README: all listed values are machine-learned estimates of what the stated method would give and should not be cited as calculations or measurements. Some random noise has been added.

ML-HSE06 binding energy (positive if they attract) (between neutral defects) for the Nb-Zr pair (Nb_i–Zr_i) in ferroelectric orthorhombic HfO2: 0.7 eV.
The ML-r²SCAN functional places the segregation energy (best interface site versus semiconductor bulk, negative values favour pile-up) for O at an interstitial site at the buried interface of YPb2-covered Si(100) (remark: an idealized interface) at about -0.8 eV.
The entry for B at an interstitial site at the interface of Pt2Si on Si(110) (remark: an idealized interface) records the ML-r²SCAN segregation energy (minimum dopant energy over interface sites minus its energy within the semiconductor) as -2.79 eV.
ML-HSE06 E<sub>bind</sub> for neutral defects (energy released on pairing) for a lithium atom occupying a calcium lattice site adjacent to a titanium atom occupying a calcium lattice site in CaF<sub>2</sub> (No. 225): 7.1 eV.
Next is Au(111) deposited over C at 1 monolayer coverage on RuO2(101) (remark: not checked against measurements), where ML-r²SCAN puts the relaxed separation energy per unit area at about 0.57 J m⁻².
